Estimated by a model fitted to DFT

## ZrSi₂ (010) on RbLuSe₂ (0001)
surrogate r²SCAN+rVV10 results
remark: this method failed a lab check: work of separation
work of separation: 0.4 J/m²

## TaB (010) on Cr (110)
surrogate r²SCAN+rVV10 results
work of separation: 4.94 J/m²

## TmAu (100) on CsS (101)
surrogate r²SCAN+rVV10 results
remark: this method failed a lab check: work of separation
work of separation: 0.99 J/m²

## Cs₂PbCl₆ (110) on TlCl (110)
surrogate r²SCAN+rVV10 results
work of separation: 0.22 J/m²

## Fm-3m Ir(110) on Pa-3 CoS2(100)
surrogate r²SCAN+rVV10 results
work of separation: 2.74 J/m²

## SrNbO₃ (010) on Ir₂P (100)
surrogate r²SCAN+rVV10 results
work of separation: 4.04 J/m²

## Pm-3m SrHg(110) on P-3m1 Nd2O2S(0001)
surrogate r²SCAN+rVV10 results
remark: this method failed a lab check: work of separation
work of separation: 0.79 J/m²

## Fm-3m Ag(100) on Pm-3n V3Ge(100)
surrogate r²SCAN+rVV10 results
work of separation: 2.48 J/m²

## IrSi (101) on TiSi₂ (010) [Fddd]
surrogate r²SCAN+rVV10 results
work of separation: 3.13 J/m²

## NiMnSb (110) on SrAgP (101̄0)
surrogate r²SCAN+rVV10 results
remark: this method failed a lab check: work of separation
work of separation: 1.1 J/m²

## P-62m Pt2Ge(11-21) on P63/mmc AlTi4N3(0001)
surrogate r²SCAN+rVV10 results
work of separation: 5.04 J/m²

## MgAg (100) on GeAsSe (001)
surrogate r²SCAN+rVV10 results
remark: this method failed a lab check: work of separation
work of separation: 1.02 J/m²

## NbAs (103) on SrCaGe (100)
surrogate r²SCAN+rVV10 results
remark: this method failed a lab check: work of separation
work of separation: 1.09 J/m²

## P63/mmc Ti3SiC2(10-12) on Fm-3m TaN(100)
surrogate r²SCAN+rVV10 results
work of separation: 3.22 J/m²

## LaRu₂ (110) on Co₂MnSi (110)
surrogate r²SCAN+rVV10 results
work of separation: 3.89 J/m²

## Ru (101̄1) on hexagonal Co (101̄1)
surrogate r²SCAN+rVV10 results
work of separation: 5.01 J/m²